# Approximate values from a learned model for real and hypothetical materials

ML-r2SCAN+U and HSE06 gives TiVO$_{4}$ (space group C2/m, monoclinic) a birefringence Δn of 0.17.
ML-HSE06 predicts that stannite Ag$_{2}$ZnSiS$_{4}$ has a birefringence Δn of 0.07.
ML-HSE06 predicts that Ho$_{2}$ThMgBi$_{4}$O$_{12}$ (space group C2, monoclinic) has a birefringence Δn of 0.07.
ML-HSE06 gives AuVO$_{4}$ (space group I4$_{1}$md, tetragonal) a birefringence Δn of 0.54.
ML-r2SCAN, of the electrons alone, at long wavelengths gives Ba8Ca8Zr3V6O37 (space group P1) a birefringence Δn of 0.04.
ML-r2SCANh, of the electrons alone, at long wavelengths predicts that Dy$_{2}$Al$_{4}$GePdO$_{11}$ (space group P1, triclinic) has a birefringence Δn of 0.13.
ML-r2SCANh, of the electrons alone, at long wavelengths predicts that Ca$_{3}$HfTi$_{2}$N$_{6}$ (space group P31m, trigonal) has a birefringence Δn of 0.43.
ML-HSE06 gives Sr2YRuO6 (space group C2/m) a birefringence Δn of 0.02.
ML-HSE06 gives potassium yttrium pentafluoride (space group Pnma, orthorhombic) a birefringence Δn of 0.01.
ML-r2SCAN predicts that Rb$_{2}$U$_{3}$O$_{8}$(WO$_{3}$)$_{2}$ (space group P$\bar{1}$, triclinic) has a birefringence Δn of 0.15.
ML-HSE06, of the electrons alone, at long wavelengths predicts that ScAgO2 (space group R-3m) has a birefringence Δn of 0.07.
ML-HSE06 predicts that Y$_{2}$ThS$_{5}$ (space group Pnma, orthorhombic) has a birefringence Δn of 0.04.
ML-HSE06 predicts that K$_{3}$Rb$_{3}$Cd$_{2}$IrO$_{15}$ (space group R$\bar{3}$c, rhombohedral) has a birefringence Δn of 0.10.
ML-r2SCAN predicts that KDy(HfS$_{3}$)$_{2}$ (space group C2/c, monoclinic) has a birefringence Δn of 0.42.
ML-r2SCAN+U and HSE06 gives SrBiSbO$_{5}$ (space group P2$_{1}$/m, monoclinic) a birefringence Δn of 0.10.
ML-r2SCAN gives YAlWO$_{6}$ (space group P$\bar{3}$1c, trigonal) a birefringence Δn of 0.12.
ML-HSE06 predicts that strontium yttrium niobate (space group C2/m, monoclinic) has a birefringence Δn of 0.02.
ML-HSE06 predicts that C$_{8}$H$_{8}$N$_{6}$O$_{3}$ (space group P$\bar{1}$, triclinic) has a birefringence Δn of 0.40.
ML-r2SCAN+U and HSE06 gives Zn$_{3}$CoTa$_{2}$O$_{9}$ (space group P$\bar{3}$m1, trigonal) a birefringence Δn of 0.03.
ML-HSE06 gives Ba$_{4}$(CN$_{2}$)N$_{2}$ (space group Pnma, orthorhombic) a birefringence Δn of 0.11.
ML-HSE06 gives Sr$_{3}$Y$_{4}$O$_{9}$ (space group R3, rhombohedral) a birefringence Δn of 0.01.
ML-r2SCAN0, of the electrons alone, at long wavelengths gives scandium tantalate (space group Pbcn, orthorhombic) a birefringence Δn of 0.08.
ML-HSE06 predicts that Ba$_{2}$PO$_{3}$F (space group Pnma, orthorhombic) has a birefringence Δn of 0.03.
ML-r2SCAN predicts that Gd2Y2N2O3 (space group R-3) has a birefringence Δn of 0.07.
ML-HSE06 gives KNbO$_{2}$N$_{5}$ (space group P2$_{1}$/c, monoclinic) a birefringence Δn of 0.51.
ML-HSEsol, of the electrons alone, at long wavelengths gives Cd$_{2}$ZnGaSi$_{2}$As$_{5}$Se (space group P1, triclinic) a birefringence Δn of 0.06.
ML-r2SCAN and r2SCAN+rVV10 predicts that TlInP2Se8 (space group Pbcm) has a birefringence Δn of 0.23.
ML-r2SCAN predicts that PbBeF$_{6}$ (space group R$\bar{3}$, rhombohedral) has a birefringence Δn of 0.02.
ML-r2SCAN predicts that Sc$_{2}$Al$_{2}$GePt$_{2}$O$_{12}$ (space group P$\bar{1}$, triclinic) has a birefringence Δn of 0.20.
ML-PBE0, of the electrons alone, at long wavelengths gives Ca$_{3}$Y$_{2}$Si$_{3}$O$_{12}$ (space group Cmcm, orthorhombic) a birefringence Δn of 0.02.
ML-HSE06 gives MgHgCd2Se4 (space group I-42m) a birefringence Δn of 0.02.
ML-r2SCAN+U and HSE06 predicts that BaMn$_{2}$P$_{2}$ (space group I4/mmm, tetragonal) has a birefringence Δn of 0.10.